Estimates, from a fitted model

# ML-estimated average atomic volume [Å³ per atom]; ML-estimated rigidity modulus [GPa]; ML-estimated Debye temperature [kelvin]
Zn5Sn4GeAs10 = 25 35 290
NdNi12Cl6 (space group R-3m) = 15.4 35 300
BiSCl0.77I0.23 = 26 15 160
NaTc12F25 = 13.5 23 290
Ba3GdIr2Se9 = 26 23 190
Tb3H9CI3O9 = 13.7 17 260
Rb2ZrHF7 = 16.2 12 230
InNSr2 = 26 25 240
CsTeBr3 = 38 6.5 120
DyPSe4 (space group I41/acd) = 26 18 200